Output of a DFT surrogate for known or invented materials (not first-principles results):

When Fr2Na6HgPo5 (C2/m) is calculated with ML-r2SCAN+rVV10, the electron mass (along c) is 0.209 m_e.

We ran ML-r2SCAN+rVV10 on the Cd(0001)/NaCl(110) interface (remark: this method failed a lab check) and found that its work of adhesion (at most twice the metal's surface energy) is 0.339 J/m².

When LaGa₄ intermetallic (I4/mmm, no. 139) is calculated with ML-r²SCAN, the bulk over shear modulus is 3.13.

When KIrCl₄ (potassium iridium chloride) (C2/c, no. 15) is calculated with ML-r2SCAN+U+rVV10, the distance to the next valence band of its spin is 0.007 eV.

We ran ML-r²SCAN on La3Ti7GeSb6 (P-1) and found that its reflectance (633 nm) is 46.0 %.

We ran ML-r2SCAN+rVV10 on Ba₂V intermetallic (I4/mmm, no. 139) and found that its spin polarisation of current is 1 %.

When V₂(AsO₄)₃ (P-1, no. 2) is calculated with ML-r2SCAN+U, the estimated gap slope with log volume is 0.12 eV.

We ran ML-r²SCAN on InGeS (P2₁, no. 4) and found that its elastic constant (C33) is 72 GPa.